Estimates for ideal, clean interfaces

Fe(110)/TaSi2(0001) interface | ML-r2SCAN+rVV10 (remark: this method has passed no lab check, and failed one on pairs that react) | work of separation 4.79 J m⁻²
LaRh(001) with a Cu(100) overlayer | ML-r2SCAN+rVV10 | work of separation 2.47 J m⁻²
HoTe(100) with an YPt2(100) overlayer | ML-r2SCAN+rVV10 | work of separation 2 J m⁻²
Fe(110) with a NbIr3(111) overlayer | ML-r2SCAN+rVV10 | work of separation 5.29 J m⁻²
Ta3AlC2(0001) with a TiC(100) overlayer | ML-r2SCAN+rVV10 | work of separation 4.25 J m⁻²
AgAlSe2(110) with a KInTe2(110) overlayer | ML-r2SCAN+rVV10 | work of separation 0.83 J m⁻²
Ba2PCl(01-12) with a Pt(100) overlayer | ML-r2SCAN+rVV10 (remark: this method failed a lab check: work of separation) | work of separation 1.01 J m⁻²
C2/c Pd5B2(100) on Cm ScAl3N4(010) [wurtzite (11-20)] | ML-r2SCAN+rVV10 (remark: this method failed a lab check: work of separation) | work of separation 2.24 J m⁻²